Estimates for ideal, clean interfaces

- Fm-3m NdSe(100) on Fm-3m KBr(100): ML-predicted r2SCAN+rVV10 (remark: this method failed a lab check: work of separation) work of separation per unit area 0.31 J m⁻²
- orthorhombic SiS2 (010) on a defect chalcopyrite ZnIn2Te4 (100) substrate: ML-predicted r2SCAN+rVV10 work of separation per unit area 0.13 J m⁻²
- I4/mmm In(110) on Immm Na2PtO2(001): ML-predicted r2SCAN+rVV10 (remark: this method failed a lab check: work of separation) work of separation per unit area 0.55 J m⁻²
- tetragonal Ni3P (100) on a δ-NbN (100) substrate: ML-predicted r2SCAN+rVV10 work of separation per unit area 3.05 J m⁻²
- I4/mmm Dy2O2Te(101) on Fm-3m CaF2(111): ML-predicted r2SCAN+rVV10 work of separation per unit area 0.71 J m⁻²
- Y(0001) on Al-ended Ta2AlC(0001) (211 MAX structure): ML-predicted r2SCAN+rVV10 (remark: this method has passed no lab check, and failed one on pairs that react) interface separation energy 2.96 J m⁻²
- cubic CoSi2 (111) on a fcc Rh (111) substrate: ML-predicted r2SCAN+rVV10 work of separation per unit area 4.51 J m⁻²
- Cmce BaSiN2(010) on P21/c LaTaO4(100): ML-predicted r2SCAN+rVV10 work of separation per unit area 0.84 J m⁻²
- cubic NiAl (110) on a monoclinic SrBi2O4 (100) substrate: ML-predicted r2SCAN+rVV10 (remark: this method failed a lab check: work of separation) work of separation per unit area 0.46 J m⁻²
- tetragonal NbAs (001) on a tetragonal Cu2CdSiTe4 (103) substrate: ML-predicted r2SCAN+rVV10 (remark: this method failed a lab check: work of separation) work of separation per unit area 2.53 J m⁻²
- Ce (111) coating on CaTiO3 (100): ML-predicted r2SCAN+rVV10 (remark: this method failed a lab check: a work of adhesion's change between two substrates) interface separation energy 1.99 J m⁻²
- tetragonal Sm2O2Te (102) on a rhombohedral La2GeI2 (0001) substrate: ML-predicted r2SCAN+rVV10 work of separation per unit area 0.25 J m⁻²
- Li (110) coating on Mo2C (101): ML-predicted r2SCAN+rVV10 (remark: this method has passed no lab check, and failed one on pairs that react) interface separation energy 2.46 J m⁻²
- cubic LaRu2 (110) on a tetragonal Ir3Si (001) substrate: ML-predicted r2SCAN+rVV10 work of separation per unit area 4.68 J m⁻²
- P6/mmm VB2(10-12) on P63/mmc C(0001): ML-predicted r2SCAN+rVV10 work of separation per unit area 1.07 J m⁻²
- rhombohedral Y2C (0001) on a cubic YH2 (110) substrate: ML-predicted r2SCAN+rVV10 work of separation per unit area 1.35 J m⁻²